Machine-learning estimates, not calculations

{"formula": "Fm-3m Ir2P(110) on Im-3m W(110)", "xc": "surrogate r2SCAN+rVV10", "interfacial work of separation [J/m2]": 5.27}